Surrogate-model predictions for possibly hypothetical materials (not first-principles results):

We ran ML-DFT-PBEsol on Ni3GeP7Ru21 (P4/m) and found that its resistivity at 300 K is 56 μΩ cm. When Ca3Ga10Ni2Pt2 (Pmn21) is calculated with ML-PBEsol + SOC, the resistivity at 300 K is 30.0 μΩ cm. We ran ML-DFT-r2SCAN on Sn$_3$GaCa$_4$ (Pmm2) and found that its resistivity at 300 K is 60 μΩ cm. We ran ML-PBEsol + SOC on PtNi$_2$Sc (Fm$\bar{3}$m) and found that its resistivity at 300 K is 17.2 μΩ cm. When YbPt2Sb2 (#164) is calculated with ML-PBEsol + SOC, the resistivity at 300 K is 33.5 μΩ cm. When Pt$_2$ZrSi$_2$ (I4/mmm) is calculated with ML-DFT-r2SCAN, the resistivity at 300 K is 22.4 μΩ cm. We ran ML-DFT-r2SCAN on La35Mn6Pd5Pt4 (Amm2) and found that its resistivity at 300 K is 284 μΩ cm. We ran ML-DFT-r2SCAN on Ni$_5$Sn$_2$Si$_4$ (C2/m) and found that its resistivity at 300 K is 19.0 μΩ cm. When Sc2SbP (P63/mmc) is calculated with ML-DFT-r2SCAN, the resistivity at 300 K is 25.6 μΩ cm. We ran ML-DFT-r2SCAN on Ru$_2$OsTh$_2$Er (Amm2) and found that its resistivity at 300 K is 38.2 μΩ cm. We ran ML-DFT-r2SCAN on Si3B4 (P1) and found that its resistivity at 300 K is 18.5 μΩ cm. We ran ML-DFT-r2SCAN on Ru$_{12}$La$_2$P$_7$ (P$\bar{6}$) and found that its resistivity at 300 K is 111 μΩ cm. We ran ML-DFT-r2SCAN on Y$_8$C$_3$NSe$_3$ (R$\bar{3}$m) and found that its resistivity at 300 K is 50 μΩ cm. When Y3BiSb2 (Amm2) is calculated with ML-DFT-PBEsol, the resistivity at 300 K is 30.5 μΩ cm. When Ti2Pb2C (R-3m) is calculated with ML-PBEsol + SOC, the resistivity at 300 K is 17.8 μΩ cm. When Ga$_6$Be$_2$PtIr$_7$ (I4/mcm) is calculated with ML-DFT-r2SCAN, the resistivity at 300 K is 12.1 μΩ cm. We ran ML-DFT-r2SCAN on ordered Zr$_{0.5}$Ti$_{0.5}$AsTe (Imm2) and found that its resistivity at 300 K is 58 μΩ cm. When MnIn3Fe3C3 (#99) is calculated with ML-DFT-PBEsol, the resistivity at 300 K is 35.1 μΩ cm. When Ti3CrIr2 (Cmmm) is calculated with ML-DFT-r2SCAN, the resistivity at 300 K is 14.1 μΩ cm. We ran ML-DFT-r2SCAN on Ga$_3$In$_3$AlZr$_4$Mg (Cmmm) and found that its resistivity at 300 K is 24.3 μΩ cm. We ran ML-DFT-PBEsol on Zr$_5$Rh$_4$ (I4/mmm) and found that its resistivity at 300 K is 53 μΩ cm. We ran ML-DFT-r2SCAN on BaGeC (P4bm) and found that its resistivity at 300 K is 44.6 μΩ cm. When W$_3$Ir$_3$Bi$_6$Ga$_8$Hf$_{21}$ (Immm) is calculated with ML-DFT-r2SCAN, the resistivity at 300 K is 127 μΩ cm. When Mo$_3$Ti$_3$Zr$_6$N$_8$ (Pmm2) is calculated with ML-PBEsol + SOC, the resistivity at 300 K is 30.5 μΩ cm. We ran ML-DFT-r2SCAN on Sn3GaO (Cmcm) and found that its resistivity at 300 K is 40.2 μΩ cm. We ran ML-DFT-r2SCAN on Au$_2$Co$_{12}$AlZr$_{15}$ (Pmn2$_1$) and found that its resistivity at 300 K is 116 μΩ cm. We ran ML-DFT-r2SCAN on NbSc$_2$Ge$_3$Te$_7$As$_3$ (I4/m) and found that its resistivity at 300 K is 83 μΩ cm. We ran ML-DFT-r2SCAN on La$_2$Si (Pnma) and found that its resistivity at 300 K is 197 μΩ cm. We ran ML-PBEsol + SOC on SnZr$_2$P$_3$ (P$\bar{4}$m2) and found that its resistivity at 300 K is 30.1 μΩ cm. When Sr2DyInCu5Pt6 (P1) is calculated with ML-DFT-r2SCAN, the resistivity at 300 K is 19.3 μΩ cm. When SrCoIn5 (P4/mmm) is calculated with ML-DFT-r2SCAN, the resistivity at 300 K is 19.3 μΩ cm. When ordered Ba$_{0.5}$Sr$_{0.5}$Sc$_3$TiOs$_3$Sb (P4mm) is calculated with ML-DFT-r2SCAN, the resistivity at 300 K is 29.3 μΩ cm.